About these data: all values are estimated by a machine-learned model of the named method and are neither calculated nor measured. Some random noise has been added.

Based on surrogate r2SCAN, the best-site segregation energy (interface minus semiconductor interior) for substitutional Sn on the Si site where amorphous Dy2O3 meets SiGe(001) (remark: an idealized interface; a learned potential made the glass) is estimated at 0.17 eV.
With exchange and correlation described by surrogate r2SCAN, the segregation energy per dopant atom for the B_i defect at the interface that Si(111) forms with Li (bcc) (remark: an idealized interface) is -3.5 eV.
Estimated energy of segregation (dopant at the optimal interface site minus dopant in the semiconductor) for substitutional Bi on the Ge site sitting between the YPt3 (relaxed from COD 1537937) film and the Ge(111) surface (remark: an idealized interface) (surrogate r2SCAN): -1.31 eV.
This section concerns an interface between amorphous HfSiO4 and Si(001) containing Na at an interstitial site (remark: an idealized interface; a learned potential made the glass), whose segregation energy per atom (most stable interface position minus a position inside the semiconductor) in surrogate r2SCAN is about -3.07 eV.
Density functional theory with surrogate r2SCAN puts the dopant segregation energy for Pt3Si on SiGe(001) with a single W interstitial at the interface (remark: an idealized interface) at -2.8 eV.
